VU2O6 (P321) by ML-r2SCAN+U (remark: without LO-TO splitting) → highest zone-center phonon frequency 669 cm-1
Ag<sub>3</sub>SbO<sub>4</sub> (C222<sub>1</sub>) by ML-r2SCAN0 (remark: without LO-TO splitting) → highest zone-center phonon frequency 715 cm-1
Ba6SiGeSO9 (P-1) by ML-r2SCAN meta-GGA (remark: without LO-TO splitting) → highest zone-center phonon frequency 879 cm-1
Mn3GeO (Pm-3m) by ML-r2SCAN meta-GGA (remark: without LO-TO splitting) → highest zone-center phonon frequency 438 cm-1
ZnMnTe<sub>2</sub> (I-42d) by ML-r2SCAN+U (remark: without LO-TO splitting) → highest zone-center phonon frequency 201 cm-1
Mg<sub>8</sub>TaO<sub>6</sub> (P-1) by ML-r2SCAN meta-GGA (remark: without LO-TO splitting) → highest zone-center phonon frequency 600 cm-1
NaScSe<sub>2</sub> (R3m) by ML-HSE06+D3 (remark: without LO-TO splitting) → highest zone-center phonon frequency 284 cm-1
Rb<sub>3</sub>Cr<sub>11</sub>S<sub>18</sub> (C2/m) by ML-r2SCAN meta-GGA (remark: without LO-TO splitting) → highest zone-center phonon frequency 387 cm-1
C18H12MnN2O4 (P-1) by ML-r2SCAN+rVV10 (remark: without LO-TO splitting) → highest zone-center phonon frequency 3255 cm-1
La<sub>5</sub>Al<sub>2</sub>Bi<sub>5</sub>O<sub>18</sub> (P-1) by ML-r2SCAN+U (remark: without LO-TO splitting) → highest zone-center phonon frequency 767 cm-1
ErBO<sub>3</sub> (R-3c) by ML-HSE06 hybrid DFT (remark: without LO-TO splitting) → highest zone-center phonon frequency 1284 cm-1
CdO2 (P3121) by ML-HSE06 hybrid DFT (remark: without LO-TO splitting) → highest zone-center phonon frequency 921 cm-1
KSrBiTeO<sub>6</sub> (P-1) by ML-r2SCAN meta-GGA (remark: without LO-TO splitting) → highest zone-center phonon frequency 694 cm-1
Hf4C3Cr (Pm-3m) by ML-r2SCAN meta-GGA (remark: without LO-TO splitting) → highest zone-center phonon frequency 579 cm-1
Y<sub>2</sub>Be<sub>2</sub>P<sub>3</sub> (C2/m) by ML-r2SCAN+rVV10 (remark: without LO-TO splitting) → highest zone-center phonon frequency 578 cm-1
Ba<sub>4</sub>Bi<sub>3</sub>O<sub>11</sub> (Amm2) by ML-r2SCAN meta-GGA (remark: without LO-TO splitting) → highest zone-center phonon frequency 612 cm-1
Mg<sub>26</sub>BeO<sub>27</sub> (P2/c) by ML-r2SCAN+rVV10 (remark: without LO-TO splitting) → highest zone-center phonon frequency 685 cm-1
YAgMo<sub>2</sub>O<sub>8</sub> (P31m) by ML-r2SCAN meta-GGA (remark: without LO-TO splitting) → highest zone-center phonon frequency 929 cm-1
Pr3GaO6 (Cmc21) by ML-r2SCAN meta-GGA (remark: without LO-TO splitting) → highest zone-center phonon frequency 640 cm-1
Rb<sub>2</sub>Al<sub>2</sub>Si<sub>3</sub>S<sub>10</sub> (P1) by ML-r2SCAN meta-GGA (remark: without LO-TO splitting) → highest zone-center phonon frequency 609 cm-1
anti-Ruddlesden-Popper Ca<sub>4</sub>P<sub>2</sub>O by ML-r2SCAN meta-GGA (remark: without LO-TO splitting) → highest zone-center phonon frequency 441 cm-1
ZnScInSe<sub>4</sub> (Cc) by ML-r2SCAN+rVV10 (remark: without LO-TO splitting) → highest zone-center phonon frequency 277 cm-1
Ag<sub>2</sub>TaGa (Fm-3m) by ML-r2SCAN meta-GGA (remark: without LO-TO splitting) → highest zone-center phonon frequency 189 cm-1
YGeS<sub>3</sub> (P2<sub>1</sub>/c) by ML-r2SCANh (remark: without LO-TO splitting) → highest zone-center phonon frequency 434 cm-1
MnCo<sub>3</sub>Se<sub>4</sub> (Pm-3m) by ML-r2SCAN+U (remark: without LO-TO splitting) → highest zone-center phonon frequency 229 cm-1
Ba3As2O (Pbam) by ML-r2SCAN+rVV10 (remark: without LO-TO splitting) → highest zone-center phonon frequency 348 cm-1
CrI<sub>3</sub> (R-3) by ML-r2SCAN+U+rVV10 (remark: without LO-TO splitting) → highest zone-center phonon frequency 249 cm-1
Zr(SeO<sub>3</sub>)<sub>2</sub> (P2<sub>1</sub>) by ML-HSE06 hybrid DFT (remark: without LO-TO splitting) → highest zone-center phonon frequency 945 cm-1
ScAgGe (P-62m) by ML-r2SCAN meta-GGA (remark: without LO-TO splitting) → highest zone-center phonon frequency 249 cm-1
Sr<sub>2</sub>AlMoO<sub>6</sub> (I4/mmm) by ML-r2SCAN+U (remark: without LO-TO splitting) → highest zone-center phonon frequency 847 cm-1
ZnAg<sub>2</sub>SiO<sub>3</sub>S (P1) by ML-r2SCAN+rVV10 (remark: without LO-TO splitting) → highest zone-center phonon frequency 918 cm-1
In<sub>2</sub>WO<sub>6</sub> (Cmmm) by ML-HSE06 hybrid DFT (remark: without LO-TO splitting) → highest zone-center phonon frequency 873 cm-1